formula; space group; system; method; result
NbZnO2F3; Imma; -; ML-r2SCAN; κL (avg., isotopically pure, 300 K, r2SCAN-BTE) 3.02 W/(m K)
TaNaSi2O7; No. 15; at a temperature of 300 K; ML-r2SCAN; lattice contribution to thermal conductivity in the isotopically pure limit 3.03 W/(m K)